Machine-learning estimates, not calculations

wurtzite AlN, C_Al substitution next to a K_i interstitial by surrogate HSE06 → binding energy associated with C_Al(+1) + K_i(+1) → C_Al–K_i(+2) 0.29 eV
α-Al2O3, N_O-Ta_Al complex by ML-HSE06 (remark: shallow levels aren't counted) → depth of the +5/+3 level below the CBM 7.8 eV
monoclinic ZrO2, nearest-neighbor pair of a Ge atom occupying a Zr site and Ba in place of one Zr atom by surrogate HSE06 → binding energy (attraction positive) for Ba_Zr(-2) + Ge_Zr(-2) → Ba_Zr–Ge_Zr(-4) -0.27 eV
2H-WS2 (space group P63/mmc), B at a site normally held by W and Se at a site normally held by S side by side by ML-predicted HSE06 → binding energy at E_F = the conduction band's bottom 0.01 eV
wurtzite GaN, Mn_i defect directly beside Al substituting for Ga by ML-HSE06 → binding energy (positive if they attract) (Al_Ga(0) + Mn_i(+2) → Al_Ga–Mn_i(+2)) 0.05 eV
InP, Au_i(+1), zinc-blende by surrogate HSE06 → activation energy for migration 0.69 eV
wurtzite ZnO (space group P63mc), La occupying one Zn site as a nearest neighbour of a vacant O site by estimated HSE06 (remark: shallow levels aren't counted) → transition level above valence band (+3/+1) 1.12 eV
InGaZnO4 (space group P2/m), interstitial H and an interstitial N atom on neighbouring sites, an ordered alloy by ML-HSE06 (remark: shallow levels aren't counted) → transition level above valence band (+3/+2) 0.52 eV
4H-SiC, interstitial N paired with one Sc atom in place of a host Si atom at nearest-neighbour distance by estimated HSE06 (remark: shallow levels aren't counted) → transition level for 0/-1 relative to the VBM 1.58 eV
α-quartz SiO2, complex of oxygen replacing a silicon atom and a missing oxygen atom by ML-predicted HSE06 → association energy for O_Si(-2) + v_O(0) → O_Si–v_O(-2) 2.13 eV
WSe2, interstitially diffusing Bi in charge state +1, bulk 2H by ML-estimated r2SCAN → migration barrier 1.44 eV
cassiterite (tin dioxide), vanadium interstitial adjacent to Fe at the Sn position by estimated HSE06 → association energy (Fe_Sn (q = 0) + vanadium_i (q = 0) → (Fe_Sn–vanadium_i) (q = 0), positive means attraction) 0.65 eV
anatase TiO2, As interstitial carrying total charge +1 by ML-estimated r2SCAN → diffusion barrier 1.18 eV
Si (space group Fd-3m), interstitial Cl atom carrying total charge -1, diamond-cubic by ML-predicted HSE06 → migration barrier 1.19 eV
bulk hexagonal BN, nearest-neighbor pair of Ta at a B site and Re substituting for B by estimated HSE06 → binding energy of the +1 complex 1.54 eV
In2O3 (space group Ia-3), interstitial He atoms with charge +2, bixbyite by ML-r2SCAN → energy barrier for diffusion (excluding formation) 1.11 eV
cuprite Cu2O, Cr_i, q = +1 by ML-predicted r2SCAN → hopping barrier for long-range diffusion 0.65 eV
C-type Sc2O3, single P atom replacing O in the first coordination shell of Ga occupying one O site by ML-estimated HSE06 → binding energy (attraction positive) for Ga_O(+3) + P_O(+5) → Ga_O–P_O(+8) -1.42 eV
HfZrO4 (space group Pc), C on O's site next to interstitial Co, an ordered alloy by ML-estimated HSE06 → binding energy (positive if they attract) (C_O(+6) + Co_i(+2) → C_O–Co_i(+8)) -1.29 eV
AlAs (space group F-43m), vacancy-assisted P on As sites (with V_As), q = +3, zinc-blende by ML-predicted HSE06 → long-range migration barrier 2.14 eV
cubic BAs, Mg_B-Zr_B complex by estimated HSE06 → binding energy for all-neutral constituents 2.23 eV
polar orthorhombic HfO2, nearest-neighbour pair of the Cr interstitial and B occupying one Hf site by ML-predicted HSE06 (remark: shallow levels aren't counted) → +2/+1 level relative to the VBM 2.51 eV
β-Ga2O3, In_Ga-Lu_Ga pair by ML-predicted HSE06 → binding energy at E_F = the conduction band's bottom -0.02 eV
diamond (C), nearest-neighbor pair of a Cr_i interstitial and N in place of one C atom by ML-HSE06 (remark: shallow levels aren't counted) → (0/-1) level measured from the valence band maximum 4.7 eV